| Formula | Space group | Case | Method | Result |
|---|---|---|---|---|
| Ag(110)/single-layer GaS | - | - | ML-r2SCAN+rVV10 | unrelaxed W_sep 0.50 J/m² |
| PdPoO4 | C2/c | temperature: 300 | ML-r²SCAN | direction-averaged phonon thermal conductivity of the isotopically pure crystal at 300 K from the Boltzmann transport equation with r2SCAN 6.6 W/(m K) |